| Formula | Symmetry | Case | Theory | Surface energy [J/m^2] |
|---|---|---|---|---|
| LiSrLaTeO6 | Pc | (510) surface | ML-r2SCAN | 1.11 |